Surrogate-model predictions

- film of Zr3Te(100) on TbAs(100): ML-r²SCAN+rVV10 work of separation W_sep 1.9 J m-2
- film of AuSn4(010) on CuGaO2(01-12): ML-r²SCAN+rVV10 (remark: this method failed a lab check: work of separation) work of separation W_sep 0.5 J m-2